Estimated by a model fitted to DFT

Q: What does ML-estimated HSE06 give for a complex of Ga at a Zr site and Ti in place of one Zr atom in Hf0.5Zr0.5O2 in hafnia's polar orthorhombic form, with Hf and Zr in alternate (001) planes?
A: The neutral binding energy is 0.22 eV.

Task: estimate the ML-estimated HSE06 result for substitutional cadmium on the yttrium sublattice next to a vacancy on the yttrium site in cubic Y2O3 [Ia-3].
Answer: charge-conserving binding energy for Cd_Y(0) + v_Y(0) → Cd_Y–v_Y(0) 1.18 eV

Q: What does ML-predicted DFT-HSE06 give for F at the O position complexed with a vanadium interstitial in monoclinic HfO2 [P2_1/c]?
A: The binding energy E_b for F_O^{1+} + vanadium_i^{2-} -> (F_O–vanadium_i)^{1-} (energy cost of separating the pair) is 0.9 eV.

Q: What does estimated HSE06 give for the V_O-Be_i pair in α-Al2O3?
A: The binding energy for E_F pinned at the conduction band's bottom is 2.35 eV.

Task: estimate the ML-HSE06 result for F on O's site next to W on In's site in crystalline InGaZnO4, with Ga and Zn ordered in rows.
Answer: pair binding energy at total charge +3 -0.61 eV

Task: estimate the surrogate HSE06 result for the Al_Si substitutional defect adjacent to the Ni-on-Si substitution in 4H-SiC [P63mc].
Answer: binding energy of the complex formed via Al_Si(-1) + Ni_Si(-2) → Al_Si–Ni_Si(-3) -0.88 eV

Task: estimate the ML-estimated HSE06 result for a vacancy of O next to interstitial Be in alpha-quartz SiO2 [P3221].
Answer: binding energy when E_F lies at the valence band's top -2.5 eV

Task: estimate the ML-estimated HSE06 result for the 1NN complex of O on the F sublattice with N occupying one F site in fluorite CaF2.
Answer: neutral-state association energy 1.64 eV